Machine-learning estimates, not calculations

ML-HSE06 predicts that N on O's site next to interstitial Mn in sapphire (Al2O3) (remark: shallow levels aren't counted) has a thermodynamic charge transition level (+3/+2) from the valence band of 1.43 eV.
ML-estimated HSE06 gives interstitial O and Al substituting for Hf on neighbouring sites in monoclinic HfO2 (remark: shallow levels aren't counted) a transition level above valence band (-1/-3) of 2.78 eV.
ML-predicted HSE06 predicts that a nearest-neighbor pair of a Li atom at an interstitial site and a V_O vacancy in alpha-quartz SiO2 in P3221 (remark: shallow levels aren't counted) has a (0/-1) level measured from the valence band maximum of 6.63 eV.
ML-predicted HSE06 gives interstitial Co next to interstitial Fe in monoclinic ZrO2 (remark: shallow levels aren't counted) a +6/+5 level relative to the VBM of 0.77 eV.